Estimates from a network trained on simulations for possibly hypothetical materials (not first-principles results)

PtAg15 in P-6m2, (10-10) face / an ML model of the study of adsorption in HSE06 (starting from r²SCAN's structures) / adsorption energy of OH by HSE06 0.62 eV
Tb2FeNiC2 in P42/mnm / ML-DFT-r2SCAN / mean linear thermal expansion at 300 K 6.4 ppm/K
Er4TiSe2 in Cmcm / ML-DFT-r2SCAN / resistivity at 300 K 140 μΩ cm
BaNiO2 in Cmcm, (010) face / ML-DFT-r2SCAN / ionization potential 1.79 eV